Estimates, from a fitted model

Columns: ML-estimated static dielectric constant; ML-estimated melting temperature T_m [kelvins]; ML-estimated thermal conductivity [W/(m K)]
Na4NbH3I6O21 | 9 701 0.9
CsTa0.73Nb0.27O3 | 41 1520 1.3
SnZr3O8 | 22 2316 5.1
Cr2Pt2O7 (Fd-3m) | 12 1799 12
Ge2I2O (Cmc21) | 14 620 0.9
Mn6AgAs7O24 | 10 1244 3.5
Y2ScRhO6 | 17 2251 3.0
Ca2Ni(IO)2 | 9 1386 2.9
PbTi0.56Hf0.44O3 | 400 1520 1.9
SmZrTaO6 | 30 2365 2.6
H8N10 | 3.5 289 3.0
KDyCr2O8 | 8 1288 3.2
KGd2Nb2H5S11 | 15 940 1.0
Ba0.91Ca0.09ZrO3 (Pm-3m) | 52 2768 5.2
Ba2EuAsO6 | 19 2026 3.4
Yb2Cr3O12 | 9 1215 3.0
GeSb4Se7 | 140 858 0.73
GdEuS3 | 17 1730 1.7
Sr2Nd2MnRu2O10 | 22 1809 2.2
PbGeRuO6 | 29 1226 3.4
FeDy2Se4 (Fd-3m) | 14 1703 1.5
Ba0.64Mg0.36O | 17 1791 1.9
Re4Ag6Mo3O20 | 15 1072 1.4
YbTiGaO5 | 22 2042 3.4
KIO2 | 6.5 744 1.5
Ca4GdNd3O10 | 21 2195 1.4
In0.65Fe1.35O3 | 16 1787 9
SmSbPb2O6 | 55 1687 1.5
Hg0.97S0.6O1.4 | 12 862 1.4
Cs4EuNi3F12 | 6.6 1172 1.5
NdTmO3 (Pnma) | 23 2468 2.2
Sr0.13Ca0.87MnO3 (Pnma) | 38 1942 2.8